Machine-learning estimates, not calculations

formula & theory & remark & work of separation W_sep [J m⁻²] \\
\hline
Fm-3m HfN(100) on Pnma NiSi(001) & ML-estimated r2SCAN+rVV10 & - & 2.57 \\
I4/mcm SrS2(112) on I-4 InPS4(100) & ML-estimated r2SCAN+rVV10 & - & 0.43 \\
Fe(110) bonded to NaF(110) & ML-estimated r2SCAN+rVV10 & this method failed a lab check: a work of adhesion's change between two substrates & 0.81 \\
Co2Si(100)/Pb(100) interface & ML-estimated r2SCAN+rVV10 & - & 2.71 \\
HgIn(10-14)/BaF2(110) interface & ML-estimated r2SCAN+rVV10 & this method failed a lab check: work of separation & 0.46 \\
Ti2O(0001)/SrCO3(001) interface & ML-estimated r2SCAN+rVV10 & this method failed a lab check: work of separation & 0.96 \\
ScB2(10-11)/AlB2(10-12) interface & ML-estimated r2SCAN+rVV10 & - & 2.98 \\
Al(111) on ZrC(110) (rock salt structure) & ML-estimated r2SCAN+rVV10 & this method has passed no lab check, and failed one on pairs that react & 3.78 \\
Pt(001) on Ca-ended CaSnO3(010) (orthorhombic perovskite structure) & ML-estimated r2SCAN+rVV10 & this method failed a lab check: a work of adhesion's change between two substrates & 1.57 \\
I-42d ZnSiAs2(100) on F-43m ZnS(100) & ML-estimated r2SCAN+rVV10 & - & 0.63 \\
P213 RuSi(100) on P42/mnm ZnSb2O6(100) & ML-estimated r2SCAN+rVV10 & - & 2.52 \\
Ni3Se2(11-20)/InGaP2(001) [zincblende (100)] interface & ML-estimated r2SCAN+rVV10 & this method failed a lab check: work of separation & 2.36 \\
Nd(0001)/GaP(111)B interface & ML-estimated r2SCAN+rVV10 & this method failed a lab check: work of separation & 2.76 \\
Cmcm NiB(111) on Pm-3m ZrRu(110) & ML-estimated r2SCAN+rVV10 & - & 4.13 \\
Pm-3m TiRe(111) on Pm-3m SmRh(111) & ML-estimated r2SCAN+rVV10 & - & 4.26 \\
ScB2(10-11)/BaPbO3(121) interface & ML-estimated r2SCAN+rVV10 & this method failed a lab check: work of separation & 5.71 \\
Mn2Au(001)/tetragonal GeO2(100) interface & ML-estimated r2SCAN+rVV10 & this method failed a lab check: work of separation & 2.12 \\
Rh2P(110)/ErMg(110) interface & ML-estimated r2SCAN+rVV10 & - & 3.84 \\
MgTe2O5(001)/rhombohedral GeTe(11-20) interface & ML-estimated r2SCAN+rVV10 & - & 0.35 \\
P63/mmc Zr3Al3C5(0001) on Pm-3m Ti3AlN(100) & ML-estimated r2SCAN+rVV10 & - & 2.78 \\
RuP2(101)/InAs(100) interface & ML-estimated r2SCAN+rVV10 & - & 2.19 \\
Si(100)/CaS(100) interface & ML-estimated r2SCAN+rVV10 & - & 1.1 \\
V3Sn(100)/MnF2(100) interface & ML-estimated r2SCAN+rVV10 & this method failed a lab check: work of separation & 1.85 \\
Al(001) bonded to La-terminated La2SiO5(010) & ML-estimated r2SCAN+rVV10 & this method failed a lab check: a work of adhesion's change between two substrates & 1.08 \\